## AlSnF7 (aluminum tin fluoride) [C222_1], (100) slab, from the bulk band edges
ML-DFT-HSE06 results
ionization potential (IP): 12.06 eV

## Sr2SnTe4 (strontium tin telluride) [P2_1/c], (11-2) slab, from the bulk band edges
ML-DFT-HSE06 results
ionization potential (IP): 5.14 eV

## BeGa2O4 [P21/m], (001) surface, from the bulk band edges
ML-DFT-HSE06 results
ionization potential (IP): 8.40 eV

## Mg4HfN4 (magnesium hafnium nitride) [C2/m], (30-1) slab, from the bulk band edges
ML-DFT-r2SCAN results
ionization potential (IP): 4.06 eV